Surrogate-model predictions

Fe(110)/tetragonal MoO$_{2}$(100)
functional: estimated r2SCAN+rVV10
work of separation: 2.28 J m⁻²

Fd-3m TiW(100) [bcc (100)] on I4/mmm Pt2Si(100)
functional: estimated r2SCAN+rVV10
work of separation: 4.18 J m⁻²